Throughout this document, values are a machine-learned model's estimates of what the named functional would produce, not calculations or measurements. Some random noise has been added.

Method: ML-estimated hybrid DFT (HSE06); property: E_b for neutral pair from neutral constituents (> 0 is attractive); structure: the Na(Si)–Alᵢ pair in Si-I; value: 4.58 eV.
Within the ML-estimated hybrid DFT (HSE06) approximation, the binding energy (positive if they attract) (between neutral defects) for Na on Sr's site next to interstitial Ta in tetragonal SrTiO3 (I4/mcm) takes the value about 5.3 eV.
With ML-estimated hybrid DFT (HSE06), the interstitial detachment energy (cost of moving the added interstitial far from the cluster, all species neutral) for the defect in diamond-cubic Ge made by adding the Co interstitial to a vacancy decorated with two Bi on adjacent substitutional sites is about 1.7 eV.
The entry for a vacancy whose nearest neighbours include two Ge in diamond cubic elemental silicon with one Ta atom in an interstitial position attached records the ML-estimated hybrid DFT (HSE06) sequential binding energy (energy with which the preformed neutral cluster holds one further neutral interstitial) as about 2.7 eV.
Question: For a Be–Na defect pair (BeGe–NaSi) in zinc-blende GeSi (F-43m, No. 216, ordered alloy), what is the binding energy (positive if they attract) (between neutral defects) in ML-estimated hybrid DFT (HSE06)? Answer: about 1.8 eV.
The dopant segregation energy (positive if the dopant prefers the semiconductor interior to every interface site) that ML-estimated DFT (r2SCAN) assigns to interstitial Ta in the interfacial region of Mo3Ge/SiGe(110) (remark: an idealized interface) is -3.1 eV.
This section concerns Sc on Ge(110) with an interstitial Ag atom at the interface (remark: an idealized interface), whose segregation energy (final minus initial energy as the dopant leaves the semiconductor interior for the best interface site) in ML-estimated DFT (r2SCAN) is -2.29 eV.
